Predictions of a model fitted to DFT for known or invented materials:

Ga2CuB4O10 (P21/c) by ML-r2SCAN (remark: without LO-TO splitting) -> ω_max(Γ) 1209 cm⁻¹
RhPSe (P21/c) by ML-r²SCANh (remark: without LO-TO splitting) -> ω_max(Γ) 437 cm⁻¹
Zn9Ag8Pd4 (P4/mmm) by ML-r2SCAN (remark: without LO-TO splitting) -> ω_max(Γ) 216 cm⁻¹
nickel titanate (R-3) by ML-r²SCAN+U (remark: without LO-TO splitting) -> ω_max(Γ) 708 cm⁻¹